formula, symmetry, system, theory, remark, result
Al4Ge9SiO26, P1, "O vacancy, in the growth that favours it most", ML-r²SCAN with HSE06 band edges, further charges may be stable, formation energy with Fermi level in mid gap 0.99 eV
LaMg3Sb3, #194, "antisite Sb on the Mg sublattice, growth conditions most conducive to defect formation", ML-r²SCAN+rVV10 with HSE06 band edges, further charges may be stable, formation energy with Fermi level in mid gap 1.67 eV
BiTe3Y, #160, "antisite Bi on the Y sublattice, growth conditions most conducive to defect formation", ML-r²SCAN+rVV10 with HSE06 band edges, further charges may be stable, formation energy with Fermi level in mid gap -0.06 eV
CdMgSeTe, #160, "Rh-for-Cd substitution, growth conditions most conducive to defect formation", ML-r²SCAN+rVV10 with HSE06 band edges, further charges may be stable, formation energy with Fermi level in mid gap 1.81 eV
Li2S4ScY, #10, "F-for-S substitution, growth conditions most conducive to defect formation", ML-r²SCAN with HSE06 band edges, further charges may be stable, formation energy with Fermi level in mid gap -0.12 eV
CuO5PSn, #7, "Sn self-interstitial, growth conditions most conducive to defect formation", ML-r²SCAN with HSE06 band edges, further charges may be stable, formation energy with Fermi level in mid gap 4.13 eV
anti-K2NiF4-type Bi2Ca4O, -, N interstitial, "an ML model of the study of a defect (r²SCAN+rVV10, against HSE06's band edges)", further charges may be stable, "defect's formation energy in mid-gap, under the growth that favours it 1.78 eV"
Al6O18TeTi3, #1, "antisite Te on the Ti sublattice, growth conditions most conducive to defect formation", ML-r²SCAN with HSE06 band edges, further charges may be stable, formation energy with Fermi level in mid gap 0.86 eV